Q: What does ML-HSE06 + spin-orbit coupling give for a Hg0.375Cd0.625S0.0625Se0.9375/InAlP (In content 75%) heterostructure on GaAs(110)?
A: The predicted bandgap of Hg0.375Cd0.625S0.0625Se0.9375 is 0.63 eV.